None of the values below was calculated or measured; each is a machine-learned estimate of what the named method would yield. Some random noise has been added.

ML-r2SCAN puts the interface segregation energy (lowest-energy interface site minus semiconductor bulk site) for a single Na interstitial where LaSe (relaxed from COD 1539378) meets Si(111) (remark: an idealized interface) at about -2.52 eV.
[ML-r2SCAN] The bulk-to-interface transfer energy (dopant energy at the best interface site minus that in the semiconductor) for substitutional Zn sitting between the ZrGe film and the SiGe(001) surface (remark: an idealized interface) is -0.9 eV.
Note on the V3Ir/Si(001) heterointerface hosting a single Pd interstitial (remark: an idealized interface): segregation energy (best interface site versus semiconductor bulk, negative values favour pile-up) with ML-r2SCAN is -1.9 eV.
Question: For an interstitial Na atom located at the Ge(001)/GdSi2 boundary (remark: an idealized interface), what is the segregation energy per atom (most stable interface position minus a position inside the semiconductor) in ML-r2SCAN? Answer: -1.29 eV.
Our ML-r2SCAN estimate of the segregation energy per atom (most stable interface position minus a position inside the semiconductor) for CoSi on SiGe(001) with interstitial F at the interface (remark: an idealized interface) is -1.4 eV.
For substitutional Se on the Si site where amorphous AlO1.29N0.14 meets Si(001) (remark: an idealized interface; a learned potential made the glass), we find the ML-r2SCAN interfacial segregation energy (energy at the preferred interface site, taking the semiconductor interior as zero) to be -1.3 eV.
In ML-r2SCAN, the segregation energy (energy change on moving the dopant from inside the semiconductor to its most stable interface site) associated with the Ru (hcp)/Ge(111) interface with one Al atom in an interstitial position (remark: an idealized interface) is -2.4 eV.
Checked the ML-r2SCAN interfacial segregation energy for an interstitial Ta atom placed at the Yb (fcc)-on-SiGe(110) interface (remark: an idealized interface) and got -2.3 eV.
The ML-r2SCAN data give the best-site segregation energy (interface minus semiconductor interior) for a substitutional B atom sitting between the Ni3Ge film and the Ge(001) surface (remark: an idealized interface) as about -1.37 eV.
Checked the ML-r2SCAN dopant segregation energy for W at an interstitial site at the interface of ScGe on Ge(111) (remark: an idealized interface) and got about -2.1 eV.
At the ML-r2SCAN level, the bulk-to-interface transfer energy (dopant energy at the best interface site minus that in the semiconductor) for Ta at an interstitial site at the Ru2Si/SiGe(110) interface (remark: an idealized interface) is about -2.5 eV.
At the ML-r2SCAN level, the interface segregation energy for interstitial Mo at the Ge(001) face beneath a layer of Cr (bcc) (remark: an idealized interface) is about -4.1 eV.
Within the ML-r2SCAN approximation, the segregation energy (best interface site versus semiconductor bulk, negative values favour pile-up) for C on a host lattice site at the interface of Si(110) with an overlayer of TiIr (relaxed from COD 1523519) (remark: an idealized interface) takes the value -0.45 eV.
Going by ML-r2SCAN, the interfacial dopant segregation energy for Sc at an interstitial site located at the Si(001)/BaSi6 boundary (remark: an idealized interface) should be about -1.07 eV.
In this work, the dopant segregation energy (best interface site relative to the semiconductor interior, negative if the interface is preferred) for the PdGe/Si(001) heterointerface hosting a single O interstitial (remark: an idealized interface) at the ML-r2SCAN level is about -0.6 eV.
What does ML-r2SCAN give for the segregation energy (best interface site versus semiconductor bulk, negative values favour pile-up) of the Os/Si(111) heterointerface hosting the Mn interstitial (remark: an idealized interface)? about -2.99 eV.
Estimated segregation energy (dopant energy at the best interface site minus that inside the semiconductor) for the Pb/Si(001) interface with Be on a host lattice site (remark: an idealized interface) (ML-r2SCAN): about -1.2 eV.
